Estimates, from a fitted model

For each compound: ML-estimated resistivity [μΩ-cm]; ML-estimated Debye temperature [K]; ML-estimated volume per atom [Å³/atom]
Sr8Ga4.76Si4Ge37.24 120 281 21.6
ZnRh₃ (No. 221) 19 373 13.80
Sr(GaSi)₂ 64 363 22.0
Fe₂O 100 356 11.04
Al₂Mo 71 530 14.99
Fe₂RuAu₂ 35 259 14.61
Tl₅CdAs 68 90.0 27.5
KSr2O2 17 254 25.1
Co₄EuSn₃P₉ 200 428 16.48
Na₁.₈Mo₅.₉Ni₀.₁Se₆ 130 210 21.3
PrIn₉Si₄ (No. 140) 54 215 23.2
Ta₃Sb₅ 100 298 22.0
LaAl0.4Si1.6 54 362 22.5
La₀.₃₅Lu₀.₆₅As 120 284 25.0
Sr8Ga25.64Ge16.36Si4 61 294 21.4
Co2Bi 110 225 15.15
CsNa₂Ge₁₇ 110 271 23.3
NPbSr3 470 228 28.7
Al(FeCo)₂ 14 463 11.82
NdAl₄Ge₂C 57 394 17.94
Co5MnPb3 110 217 15.44
B2Rh 28 593 8.92
Ba₈Cu₅.₉GaGe₃₉.₁ 120 260 22.6
La₂NSi₂ 90 367 21.1
Cu0.87Ag0.13 2.5 313 12.50
Cu2AgC 29 283 12.64
SiPtGe 52 301 16.44
MnPtO₂ 10 362 11.76
Fe₂NiS₄ 642 370 15.65
Cr2TiZnC2 (P63/mmc) 100 584 11.04
SiW 47 491 13.92
YPtIn₃.₄₈Mg₀.₅₂ 31 228 22.2